a-SiO₂/a-HfO₂ (oxide layer: 75% Al + 25% Ti) / ML-r²SCAN (remark: a learned potential made the glass; this method failed a lab check; the HfO2 is largely crystalline) / ΔVt: 0.170 V
AgMg(110) on ZrC(001) / ML-r2SCAN+rVV10 (remark: this method failed a lab check) / work of separation: 1.68 J m⁻²
YRu2Si2 in I4/mmm / ML-r²SCAN / estimated energy band gap: 0.00 eV
CuAu(101) on Sr-terminated SrHfO₃(101) / ML-r2SCAN+rVV10 (remark: this method failed a lab check) / work of separation: 0.97 J m⁻²
UFe₂Si₂ in I4/mmm, No. 139, (001)-oriented surface / ML-r²SCAN / surface energy γ: 1.99 J m⁻²
La₃Zn₇Sb₂Ir₂Rh₆ in Fm-3m, No. 225, (111)-oriented surface / ML-r²SCAN / work function: 3.76 eV
HfNb2 in Fd-3m, (110) surface / ML-r²SCAN / surface energy γ: 2.16 J m⁻²
MnMo₇As₃P₁₄ in Imm2, No. 44 / ML-r²SCAN / estimated energy band gap: 0.00 eV
PaTiC₂ in R-3m, No. 166 / ML-r²SCAN / bulk modulus K: 213 GPa
AlN in P6₃mc, No. 186, Hf on the Al site (Hf_Al) / ML-HSE06 (remark: further charges may be stable) / (+/0) defect level above the top of the valence band: 5.10 eV
Fr₂PtSb₂ in Cmcm, No. 63 / ML-HSE06, on the structure from r2SCAN+rVV10 / ion-clamped dielectric constant from the HSE06 hybrid functional: 7.88
NaZn2GaSe4 in I-4, (112) surface / ML-r2SCAN+rVV10 / ionisation energy: 5.65 eV
In₀.₇₅Al₀.₂₅As₀.₃₁₂₅P₀.₁₂₅Sb₀.₅₆₂₅/CdMgTe (Cd content 31.25%) heterostructure, strained to CdTe (001) / ML-HSE06+SOC (remark: this method failed a lab check) / valence band offset of In₀.₇₅Al₀.₂₅As₀.₃₁₂₅P₀.₁₂₅Sb₀.₅₆₂₅ with respect to Cd₀.₃₁₂₅Mg₀.₆₈₇₅Te: 0.99 eV
I4₁/amd YSi₂(101)/P2₁/c Pt₅Se₄(001) interface / ML-r2SCAN+rVV10 (remark: this method failed a lab check) / work of separation: 1.95 J m⁻²
Zr₅Ge₃ on a β-Ga₂O₃(001) substrate / ML-r2SCAN with HSE06 band edges (remark: this method failed a lab check) / Schottky barrier to the conduction band: -0.03 eV
ZnInPS in Cmce, No. 64 / ML-r²SCAN / average lattice thermal conductivity κ_L at 300 K without isotope scattering (Boltzmann transport equation, r2SCAN): 13.2 W m-1 K-1